# Properties predicted by machine learning for possibly hypothetical materials

ML-hybrid DFT (HSE06) run on MnMg2F6 in P4_2/mnm finished: predicted band gap = 5.6 eV
ML-r2SCAN+rVV10 with HSE06 band edges run on orthorhombic SrN6(113) deposited on hexagonal AlN(11-20) finished: valence offset (film less substrate) = -0.5 eV
ML-DFT (r2SCAN) run on Be12Sb4O21 in P1 finished: predicted band gap = 3.5 eV
ML-r2SCAN+rVV10 run on Cs12Nb3VCd4Se20 in P1 finished: mean electron effective mass = 9 electron masses
ML-DFT (r2SCAN) run on Cu3Se2 on AlGaN2(10-10) finished: interface energy = 1.6 J/m²
ML-DFT (r2SCAN) run on In5Pt11 in R-3c finished: formation energy = -0.5 eV per atom
ML-DFT (r2SCAN) run on Ta with Ti in solid solution (450 K) finished: free energy of segregation to grain boundaries = -0.4 eV
ML-hybrid DFT (HSE06) run on AlVSiBO6 in P21/c finished: electronic permittivity = 3.2
ML-r2SCAN+rVV10 run on SmI3 (samarium triiodide) in Cmcm finished: hole mass = 0.8 m_e
ML-DFT (r2SCAN) run on crystalline IrW on an amorphous HfO2 substrate (remark: a learned potential made the glass) finished: unrelaxed work of separation = 2.9 J/m²
ML-r2SCAN+rVV10 run on RhPd3Ba4 in Pmm2 finished: formation energy = -0.4 eV per atom
ML-DFT (r2SCAN) run on In2TiZr6KN6 in R-3m finished: formation energy = -1.5 eV per atom
ML-r2SCAN+rVV10 run on Pbcm PbO(100) on Cmc21 Zn2PN3(100) (remark: this method failed a lab check) finished: work of separation = 0.5 J/m²
ML-r2SCAN+rVV10 run on GaZn4RbGeTe3As2 in R3 finished: predicted band gap = 0.8 eV
ML-DFT (r2SCAN) run on amorphous Fe36Co42B10W12 (remark: a learned potential made the glass; the modulus is about 15% above a fully relaxed glass's) finished: Young's modulus = 172 GPa
ML-DFT (r2SCAN) run on LaNpGe2Pt2 in I4mm finished: plasma frequency = 2.6 eV
ML-DFT (r2SCAN) run on GaCoLu in Pnma, (Co_Ga + Ga_Co) defect complex, charge: 0 finished: energy to exchange two nearby atoms = 0.8 eV
ML-DFT (r2SCAN) run on Au in Fm-3m, dilute Mn solute finished: heat of solution from its element = -0.9 eV
ML-DFT (r2SCAN) run on Eu2Ti5InC2 in R3 finished: bulk modulus = 88 GPa
ML-DFT (r2SCAN) run on crystalline Zr3MoC4 on an amorphous HfO2 substrate (remark: a learned potential made the glass; this method failed a lab check) finished: effective work function = 4.2 eV
ML-HSE06+SOC run on Mg0.125Cd0.875Te/MgTe heterojunction on a (110) InAs substrate (remark: this method failed a lab check) finished: electron barrier from the first layer into the second = 0.7 eV
ML-r2SCAN+rVV10 run on GaZnAgS3 in I-42d, at 300 K finished: isotopically pure lattice thermal conductivity = 2.2 W/(m K)
ML-DFT (r2SCAN) run on a-SiO2/a-HfO2 (oxide layer: 50% Lu + 50% Nb) (remark: a learned potential made the glass; this method failed a lab check; the HfO2 is largely crystalline) finished: threshold shift = -0.07 V
ML-r2SCAN+rVV10 run on amorphous Hf17.4Ti8.7Ga8.7O65.2 (remark: a learned potential made the glass) finished: Young's modulus = 134 GPa